Values estimated by a neural network for real and hypothetical materials

## Pd9Sn2Te (palladium tin telluride) (space group P4/mmm)
ML-DFT-r2SCAN results
bulk modulus: 158 GPa

## ScRhIrSn intermetallic (space group P-1)
ML-DFT-r2SCAN results
bulk modulus: 181 GPa